{"compound": "Ag2HgSe2", "space_group": "P21/c", "method": "ML-r²SCAN+rVV10", "remark": "without LO-TO splitting", "maximum zone-center phonon frequency (no LO-TO splitting) [cm⁻¹]": 217}
{"compound": "SrMg2Ge2O7", "space_group": "R-3c", "method": "ML-r²SCANh", "remark": "without LO-TO splitting", "maximum zone-center phonon frequency (no LO-TO splitting) [cm⁻¹]": 889}
{"compound": "MgSi2O5", "space_group": "Cm", "method": "ML-HSE06", "remark": "without LO-TO splitting", "maximum zone-center phonon frequency (no LO-TO splitting) [cm⁻¹]": 1172}
{"compound": "Lu3BiO4Se3", "space_group": "Amm2", "method": "ML-r2SCAN", "remark": "without LO-TO splitting", "maximum zone-center phonon frequency (no LO-TO splitting) [cm⁻¹]": 539}
{"compound": "MgNiO2", "space_group": "R-3m", "method": "ML-r2SCAN", "remark": "without LO-TO splitting", "maximum zone-center phonon frequency (no LO-TO splitting) [cm⁻¹]": 557}
{"compound": "MgTiAs2O8", "space_group": "Cmm2", "method": "ML-r²SCAN0", "remark": "without LO-TO splitting", "maximum zone-center phonon frequency (no LO-TO splitting) [cm⁻¹]": 887}
{"compound": "CaGaIrO6", "space_group": "P-31c", "method": "ML-r²SCAN+U", "remark": "without LO-TO splitting", "maximum zone-center phonon frequency (no LO-TO splitting) [cm⁻¹]": 726}
{"compound": "PrTlTiO5", "space_group": "P-1", "method": "ML-r²SCAN+U", "remark": "without LO-TO splitting", "maximum zone-center phonon frequency (no LO-TO splitting) [cm⁻¹]": 779}
{"compound": "AgGaS2 (silver gallium sulfide)", "space_group": "P3m1", "method": "ML-r²SCAN+rVV10", "remark": "without LO-TO splitting", "maximum zone-center phonon frequency (no LO-TO splitting) [cm⁻¹]": 378}
{"compound": "RaAg2O4", "space_group": "C222", "method": "ML-r2SCAN", "remark": "without LO-TO splitting", "maximum zone-center phonon frequency (no LO-TO splitting) [cm⁻¹]": 608}
{"compound": "Ti3RuO8", "space_group": "P2", "method": "ML-HSE06", "remark": "without LO-TO splitting", "maximum zone-center phonon frequency (no LO-TO splitting) [cm⁻¹]": 820}
{"compound": "Ca3Mg9FeO13", "space_group": "Fmm2", "method": "ML-r²SCAN+U", "remark": "without LO-TO splitting", "maximum zone-center phonon frequency (no LO-TO splitting) [cm⁻¹]": 646}
{"compound": "SrCaO2", "space_group": "Pnma", "method": "ML-r2SCAN", "remark": "without LO-TO splitting", "maximum zone-center phonon frequency (no LO-TO splitting) [cm⁻¹]": 535}
{"compound": "GdPdP", "space_group": "P6_3/mmc", "method": "ML-r2SCAN", "remark": "without LO-TO splitting", "maximum zone-center phonon frequency (no LO-TO splitting) [cm⁻¹]": 299}
{"compound": "CaIn", "space_group": "Cmcm", "method": "ML-r2SCAN", "remark": "without LO-TO splitting", "maximum zone-center phonon frequency (no LO-TO splitting) [cm⁻¹]": 182}
{"compound": "CoAl7O12", "space_group": "R-3", "method": "ML-r2SCAN", "remark": "without LO-TO splitting", "maximum zone-center phonon frequency (no LO-TO splitting) [cm⁻¹]": 798}